Machine-learning estimates for known or invented materials:

[ML-r²SCAN] amorphous Ge28Si33Te39 (remark: a learned potential made the glass): static dielectric constant = 17.8
[ML-r²SCAN] Mg7In2PdPtAu2 [Pca2_1]: shear modulus = 29.0 GPa
[ML-r2SCAN+rVV10] melt-quenched amorphous (ZrO2)0.94(SiO2)0.06 (remark: a learned potential made the glass): Young's modulus = 137 GPa
[ML-r²SCAN] NaZnAgCl4 [Fd-3m]: estimated band gap = 3.22 eV
[ML-r²SCAN] Y2Pd5Ge2 [P4/mmm], (103) surface: work function = 4.11 eV
[ML-r²SCAN] Ti2Co2CuC3 (11-21) [P6_3/mmc]: work function = 4.32 eV
[ML-r²SCAN] indium phosphide (110) contacted by diplatinum silicide: interface energy = 0.75 J/m²
[ML-r2SCAN+rVV10] I4/mmm Ba4Sb2O(001) on I-42d AgAlTe2(110), fit 2 (remark: this method failed a lab check): work of separation = 0.56 J/m²
[ML-r2SCAN+rVV10] MgHBO2 [C2]: hole mass = 3.3 m_e
[ML-r2SCAN+rVV10] BaCaMg2Sn2Te6 [P2_1]: hole mass = 0.58 m_e
[ML-r²SCAN] (Ca,Lu)Ox-inserted amorphous SiO2/HfO2 (inserted cations: 75% Ca, 25% Lu) (remark: a learned potential made the glass; this method failed a lab check; the HfO2 is largely crystalline): threshold shift = -0.737 V
[ML-r²SCAN] ZrAuHg [Pnma]: bulk modulus = 124 GPa
[ML-r2SCAN+rVV10] MgAsSe3 [P6_3/mcm] (remark: without LO-TO splitting): top optical phonon = 327 cm⁻¹
[ML-r2SCAN+U and HSE06] Fe4O3(AsO4)2 [P-1]: static permittivity = 14.4
[ML-r²SCAN] potassium tetraperoxovanadate (K3V(O2)4) [I-42m]: shear modulus = 19.0 GPa
[ML-HSE] Mg2Be2TiN4 [R-3m]: estimated band gap = 1.74 eV
[ML-r2SCAN+rVV10] melt-quenched amorphous (SnO2)0.492(HfO2)0.415(In2O3)0.093 (remark: a learned potential made the glass): Young's modulus = 132 GPa
[ML-r²SCAN] BaCo2O4 [Imma], (Co_Ba + Ba_Co) defect complex, charge: 0: energy to exchange two nearby atoms = 4.54 eV
[ML-HSE] amorphous As29Ge5Se59Te7 (remark: a learned potential made the glass): estimated gap without tail states = 2.12 eV
[ML-r2SCAN+rVV10] CsAgBrF (0001) [P6_3mc]: ionization potential = 5.25 eV
[ML-r²SCAN] calcium tellurite (CaTeO3) [P2_1/c]: static permittivity = 9.7
[ML-HSE] GaInP2 [R3m], Sn(In) defect (remark: further charges may be stable): transition level above valence band (+1/0) = 1.55 eV
[ML-r2SCAN+rVV10] melt-quenched amorphous Sb37P19Se24S20 (at.%) (remark: a learned potential made the glass): density = 4.54 g/cm³
[ML-r2SCAN+rVV10 with HSE06 band edges] scandium trialuminide (110) contact on lithium oxide (111) (remark: this method failed a lab check): electron barrier = 2.75 eV
[ML-r2SCAN with HSE06 band edges] germanium(110) contacted by MoIr3 (remark: this method failed a lab check): electron barrier = 0.50 eV
[ML-r2SCAN+rVV10 with HSE06 band edges] MgCd2ZnSe4 [I-4], Li on Cd's site (remark: further charges may be stable): transition level above valence band (0/-1) = 0.33 eV
[ML-r2SCAN+rVV10 with HSE06 band edges] cubic zinc sulfide (110) on silver selenate (011): valence offset (film less substrate) = 0.72 eV
[ML-r2SCAN with HSE06 band edges] ScHfSbO6 [P312], Sb on Sc's site, in the growth that favours it most (remark: further charges may be stable): formation energy with Fermi level in mid gap = -0.02 eV
[ML-HSE] YBi7Mo4O24 [P1], (10-1) surface, from the bulk band edges: ionization potential = 7.18 eV
[ML-r2SCAN+rVV10 with HSE06 band edges] 1L-SnO in contact with gold(110) (remark: this method failed a lab check): electron barrier = 1.60 eV
[ML-HSE] niobium(V) oxide (Nb2O5) [C2/m], Cr(Nb) defect (remark: further charges may be stable): transition level above valence band (+1/0) = 0.89 eV
[ML-r2SCAN+rVV10] two-layer V2S (remark: this method failed a lab check): work of separation = 0.518 J/m²